Approximate values from a learned model (not first-principles results)

ML-r2SCAN+rVV10 run on amorphous Ge19Sb11Te48Se22 (at.%) (remark: a learned potential made the glass) finished: energy of formation from the elements = -0.03 eV/atom
ML-r2SCAN and r2SCAN+rVV10 run on KSiF5 (P1) finished: static k value = 4.73
ML-r²SCAN run on monoclinic Tl2SnOsO2F6 (C2/m, monoclinic) finished: average electron effective mass = 15.6 m₀
ML-r2SCAN+rVV10 with HSE06 band edges run on Pb(110)/PtTe2 monolayer contact (remark: this method failed a lab check) finished: E_c − E_F at the interface = 0.63 eV
ML-r²SCAN run on amorphous Ga45Te24Se31 (at.%) (remark: a learned potential made the glass) finished: static dielectric constant = 13.8
ML-r2SCAN+rVV10 with HSE06 band edges run on MoSi2(001)/monoclinic Al2O3(100) contact (remark: this method failed a lab check) finished: E_c − E_F at the interface = 2.82 eV
ML-r²SCAN run on rhombohedral TlGdTe2 (thallium gadolinium telluride) (R-3m, rhombohedral), neutral vacant Te site, μ_Te at the Te-rich limit finished: defect formation enthalpy ΔH_f = 3.81 eV
ML-HSE06+D3 run on monoclinic Mn(BF4)2 (C2, monoclinic) finished: enthalpy of formation = -3.00 eV/atom